Machine-learning estimates for known or invented materials (not first-principles results)

When amorphous indium tin gallium oxide (Sn/(In+Sn+Ga) = 0.15, Ga/(In+Sn+Ga) = 0.12) is calculated with ML-r2SCAN+rVV10 (remark: a learned potential made the glass), the E-modulus is 112 GPa.

We ran ML-r2SCAN+rVV10 on amorphous Zr44Ta38Hf18 oxide (remark: a learned potential made the glass) and found that its E-modulus is 122 GPa.

When amorphous SiH (atomic ratio Si:H = 56:44, 2.182 g/cm3) is calculated with ML-r2SCAN+rVV10 (remark: a learned potential made the glass), the E-modulus is 86 GPa.

We ran ML-r2SCAN+rVV10 on amorphous Nb73Ti27 oxide (remark: a learned potential made the glass) and found that its E-modulus is 78 GPa.

We ran ML-DFT (r2SCAN) on amorphous Fe72Ga12Al10Mo6 (remark: a learned potential made the glass; the modulus is about 15% above a fully relaxed glass's) and found that its E-modulus is 135 GPa.

When amorphous Sb27Ge28Se45 is calculated with ML-r2SCAN+rVV10 (remark: a learned potential made the glass), the E-modulus is 26.7 GPa.

When amorphous Ti55Si27Zr18 oxynitride with 62% N is calculated with ML-r2SCAN+rVV10 (remark: a learned potential made the glass), the E-modulus is 160 GPa.

We ran ML-r2SCAN+rVV10 on amorphous Sc0.63Si0.3Ge0.07Ox (remark: a learned potential made the glass) and found that its E-modulus is 106 GPa.

When amorphous Ta70Zr16Ti14 oxide is calculated with ML-r2SCAN+rVV10 (remark: a learned potential made the glass), the E-modulus is 100 GPa.

When amorphous yttrium silicon zirconium boron oxynitride (Y0.58Si0.21Zr0.13B0.08O1.431N0.159) is calculated with ML-r2SCAN+rVV10 (remark: a learned potential made the glass), the E-modulus is 108 GPa.

When amorphous Y–Si–N (11 at.% Y, 10 at.% Si and 79 at.% N) is calculated with ML-DFT (r2SCAN) (remark: a learned potential made the glass; the modulus is about 15% above a fully relaxed glass's), the E-modulus is 72 GPa.

When amorphous N54Bi29Nb17 oxide is calculated with ML-r2SCAN+rVV10 (remark: a learned potential made the glass), the E-modulus is 44.7 GPa.

When amorphous Mo–Co–Sr (65 at.% Mo, 19 at.% Co and 16 at.% Sr) is calculated with ML-DFT (r2SCAN) (remark: a learned potential made the glass; the modulus is about 15% above a fully relaxed glass's), the E-modulus is 77 GPa.

We ran ML-r2SCAN+rVV10 on amorphous SiAlBaOx (Si:Al:Ba = 76:18:6) (remark: a learned potential made the glass) and found that its E-modulus is 67 GPa.

We ran ML-r2SCAN+rVV10 on amorphous Si4Se59Te37 (remark: a learned potential made the glass) and found that its E-modulus is 15.3 GPa.

We ran ML-DFT (r2SCAN) on amorphous Ni–Mo (76 at.% Ni and 24 at.% Mo) (remark: a learned potential made the glass; the modulus is about 15% above a fully relaxed glass's) and found that its E-modulus is 146 GPa.

When amorphous S56P29Na15 oxide is calculated with ML-r2SCAN+rVV10 (remark: a learned potential made the glass), the E-modulus is 40.9 GPa.

We ran ML-r2SCAN+rVV10 on amorphous As30Zr17Se53 (remark: a learned potential made the glass) and found that its E-modulus is 24.5 GPa.

When amorphous Ta84Ti8Ga8 oxide is calculated with ML-r2SCAN+rVV10 (remark: a learned potential made the glass), the E-modulus is 91 GPa.

We ran ML-r2SCAN+rVV10 on amorphous aluminum magnesium oxynitride (Al0.92Mg0.08O0.973N0.324) (remark: a learned potential made the glass) and found that its E-modulus is 175 GPa.

We ran ML-r2SCAN+rVV10 on amorphous Ni70N24H6 at 2.552 g/cm³ (remark: a learned potential made the glass) and found that its E-modulus is 174 GPa.

We ran ML-r2SCAN+rVV10 on amorphous In58Si36Al6 oxide (remark: a learned potential made the glass) and found that its E-modulus is 92 GPa.

When amorphous Ca–In–Se (55 at.% Ca, 14 at.% In and 31 at.% Se) is calculated with ML-r2SCAN+rVV10 (remark: a learned potential made the glass), the E-modulus is 35.0 GPa.

We ran ML-r2SCAN+rVV10 on amorphous Ca–P–O–H (68 at.% Ca, 21 at.% P, 6 at.% O and 5 at.% H, 2.655 g/cm3) (remark: a learned potential made the glass) and found that its E-modulus is 50.5 GPa.

When amorphous Hf0.63Y0.3Si0.07Ox is calculated with ML-r2SCAN+rVV10 (remark: a learned potential made the glass), the E-modulus is 133 GPa.

When amorphous Bi–Si–Se (5 at.% Bi, 11 at.% Si and 84 at.% Se) is calculated with ML-r2SCAN+rVV10 (remark: a learned potential made the glass), the E-modulus is 12.5 GPa.

When amorphous K–Te–Se (12 at.% K, 41 at.% Te and 47 at.% Se) is calculated with ML-r2SCAN+rVV10 (remark: a learned potential made the glass), the E-modulus is 17.3 GPa.

We ran ML-r2SCAN+rVV10 on amorphous Al0.55B0.24Mg0.21Ox (remark: a learned potential made the glass) and found that its E-modulus is 117 GPa.

We ran ML-r2SCAN+rVV10 on amorphous Ta35Sb30Se35 (remark: a learned potential made the glass) and found that its E-modulus is 56 GPa.

We ran ML-DFT (r2SCAN) on amorphous Fe–Si–B (75 at.% Fe, 7 at.% Si and 18 at.% B) (remark: a learned potential made the glass; the modulus is about 15% above a fully relaxed glass's) and found that its E-modulus is 174 GPa.

When amorphous Zn0.58Ta0.28Si0.14Ox is calculated with ML-r2SCAN+rVV10 (remark: a learned potential made the glass), the E-modulus is 89 GPa.

We ran ML-DFT (r2SCAN) on amorphous Zr–Fe (71 at.% Zr and 29 at.% Fe) (remark: a learned potential made the glass; the modulus is about 15% above a fully relaxed glass's) and found that its E-modulus is 68 GPa.